Estimated by a model fitted to DFT

With ML-r2SCAN+rVV10, we obtain for the tetragonal CoSn2(110)/antiperovskite Na3OCl(100) interface (remark: this method failed a lab check: work of separation) a work of separation of 1.22 J/m².

Calculations on the rhombohedral Pt3Te4(0001)/Ruddlesden-Popper Ba2ZrS4(110) interface with ML-r2SCAN+rVV10 (remark: this method failed a lab check: work of separation) yield a work of separation of 0.31 J/m².